Output of a DFT surrogate for real and hypothetical materials (not simulated directly)

Q: What does ML-r²SCAN give for Ir with Au in solid solution (600 K)?
A: The ΔG_seg at grain boundaries is -0.70 eV.

Task: estimate the ML-r²SCAN result for Ta with K in solid solution (700 K).
Answer: ΔG_seg at grain boundaries -1.74 eV

Task: estimate the ML-r²SCAN result for Ni with Hg in solid solution (550 K).
Answer: ΔG_seg at grain boundaries -0.81 eV

Q: What does ML-r²SCAN give for Co with Ru in solid solution (500 K)?
A: The ΔG_seg at grain boundaries is -0.23 eV.

Task: estimate the ML-r²SCAN result for Al with Re in solid solution (750 K).
Answer: ΔG_seg at grain boundaries -0.29 eV

Task: estimate the ML-r²SCAN result for Cu with Tc in solid solution (550 K).
Answer: ΔG_seg at grain boundaries -0.30 eV

Task: estimate the ML-r²SCAN result for Rh with K in solid solution (800 K).
Answer: ΔG_seg at grain boundaries -1.70 eV

Task: estimate the ML-r²SCAN result for Co with Li in solid solution (900 K).
Answer: ΔG_seg at grain boundaries -0.23 eV